Li3YN2 [Ia-3], (111) surface / ML-DFT-r2SCAN / ionization potential 2.54 eV
C26H42Ge2 [R3] / ML-r2SCAN+rVV10 / hole mass 8.3 m_e
intermetallic Ca2Zn3Cu6 [Cmcm], (0 2 1) slab / ML-DFT-r2SCAN / surface energy 1.12 J/m2
ruthenium diboride on top of cadmium telluride (001) / ML-DFT-r2SCAN / interface energy 1.57 J/m²
amorphous Ge–Si–As (54 at.% Ge, 34 at.% Si and 12 at.% As) / ML-r2SCAN+rVV10 (remark: a learned potential made the glass) / formation energy 0.14 eV/atom
Mg2NF [Fd-3m], (210) surface, from the bulk band edges / ML-DFT-HSE06 / ionization potential 4.85 eV
Pd2Ga on top of silicon(001) / ML-DFT-r2SCAN / interface energy 0.45 J/m²
intermetallic TbGdAl [P-62m], (21-30) slab / ML-DFT-r2SCAN / work function 3.13 eV